H18N2Na2P12 (P-3m1); ML-r2SCAN+rVV10; effective mass of holes 2.46 mₑ
amorphous YN0.14O1.29/Si insulator-semiconductor interface; ML-r2SCAN with hybrid band edges (remark: a learned potential made the glass; this method failed a lab check); conduction band discontinuity ΔE_c (positive if higher in Y1O1.29N0.14) 1.41 eV
La2O6W (P-62c); ML-r2SCAN+U; G 54 GPa
crystalline Zr3AlN4 on amorphous ZrO2; ML-r2SCAN meta-GGA (remark: a learned potential made the glass); unrelaxed W_sep 2.69 J m⁻²
B50C2Mg (P-42m); ML-r2SCAN meta-GGA; effective mass of holes 0.71 mₑ
InLiS3Sr(001) surface (Pnma); ML-r2SCAN meta-GGA; E_vac − E_VBM 5.61 eV
AsBaMoO6 (P312); ML-r2SCAN+U; compression modulus 105 GPa
CuGaO2 (R-3m), N atom occupying an O lattice site (N_{O}); ML-HSE06 hybrid DFT (remark: further charges may be stable); acceptor level (0/-1) above E_v 0.40 eV
P63/mmc Hf(0001) on Pmc21 AlGaN2(110) [wurtzite (10-10)]; ML-r2SCAN+rVV10 with HSE06 band edges (remark: this method failed a lab check); Schottky barrier to the conduction band 1.57 eV
Ho2O3 (Ia-3), (110) surface; ML-r2SCAN+rVV10 (remark: 4f levels left out); E_vac − E_VBM 5.11 eV
Co2Fe9(001) surface (C2/m); an ML model of the study of adsorption in HSE06 (starting from r2SCAN's structures); E_ad of O using HSE06 -0.80 eV
BiMnNbO6Pb(10-10) surface (R3); ML-r2SCAN+U; E_surf 0.77 J m⁻²
Fm-3m Al(110) on R-3m RbSmO2(10-14); ML-r2SCAN+rVV10 with HSE06 band edges (remark: this method failed a lab check; 4f levels left out); Schottky barrier to the conduction band 1.05 eV
interface of β-Ga1.25Al0.75O3 with β-AlGaO3 on a (010) β-Al0.5Ga1.5O3 substrate; an ML model of a dielectric-dependent hybrid + spin-orbit coupling (remark: this method failed a lab check); valence band discontinuity ΔE_v (positive if higher in β-Al0.75Ga1.25O3) 0.03 eV
interface of Ga0.125Al0.875P with AlP0.625As0.375 on a (001) GaAs substrate; ML-HSE06 + spin-orbit coupling (remark: this method failed a lab check); conduction band discontinuity ΔE_c (positive if higher in AlAs0.375P0.625) 0.09 eV
Hf11O24Pd (P1); ML-r2SCAN meta-GGA; compression modulus 208 GPa
TiAl(101)/Ti-terminated TiB2(0001) (aluminium diboride type); ML-r2SCAN+rVV10 (remark: this method failed a lab check); ideal work of separation 4.39 J m⁻²
NaPW3O12 (C2/c), (101) surface; ML-r2SCAN meta-GGA; r2SCAN E_ad(H2O) -1.20 eV
FeTiF6 (P-1); ML-r2SCAN and HSE06; low-frequency dielectric constant 7.4
CaTiO3/K0.5Ag0.5TaO3 on LaAlO3(001); an ML model of a dielectric-dependent hybrid + spin-orbit coupling (remark: this method failed a lab check); valence band discontinuity ΔE_v (positive if higher in CaTiO3) -0.46 eV
GeInS4Y (Pm), vacancy on the In sublattice (V_{In}); ML-r2SCAN with HSE06 band edges (remark: further charges may be stable); acceptor level (0/-1) above E_v 0.20 eV
H3O3ScY2 (Imm2); ML-HSE06 hybrid DFT (remark: without LO-TO splitting); highest optical phonon frequency at Γ 1391 cm⁻¹
amorphous silicon lanthanum oxynitride (Si0.66La0.34O1.331N0.333); ML-r2SCAN+rVV10 (remark: a learned potential made the glass); ΔE_form -2.87 eV atom⁻¹
H6LaY2 (P-62m); ML-r2SCAN, quasi-harmonic to first order; r2SCAN-calculated average linear thermal expansivity at T = 300 K 12.0 10⁻⁶/K
ZrNi2Si2 on 6H-SiC(000-1); ML-r2SCAN with HSE06 band edges (remark: this method failed a lab check); Schottky barrier to the conduction band 1.83 eV
AuBiEr(331) surface (F-43m); ML-r2SCAN meta-GGA; E_surf 0.61 J m⁻²
amorphous Se0.7Sb0.19Ge0.11; ML-r2SCAN+D3 (remark: a learned potential made the glass); energy of formation per atom -0.13 eV atom⁻¹
Cu2Dy2In (P4/mbm), neutral vacancy on the Dy sublattice (V_{Dy}), dysprosium-rich environment; ML-r2SCAN meta-GGA; formation energy E_f 2.90 eV
LaO6SbTi (P-31c); ML-r2SCAN meta-GGA; r2SCAN high-frequency relative permittivity 4.22
Os3Hf on amorphous Al2O3; ML-r2SCAN meta-GGA (remark: a learned potential made the glass); unrelaxed W_sep 2.79 J m⁻²
ZnSnP2 (I-42d), C on P's site; ML-r2SCAN with HSE06 band edges (remark: further charges may be stable); acceptor level (0/-1) above E_v 0.02 eV
cubic AuZn(111) on a monoclinic Mg3P2O8(011) substrate; ML-r2SCAN+rVV10 with HSE06 band edges (remark: this method failed a lab check); Schottky barrier to the conduction band 2.72 eV